Machine-learning estimates, not calculations

1. monoclinic HfO2, Ni interstitial beside a Fe atom at an interstitial site: estimated HSE06 (remark: shallow levels aren't counted) position of the +5/+4 level above the VBM 1.3 eV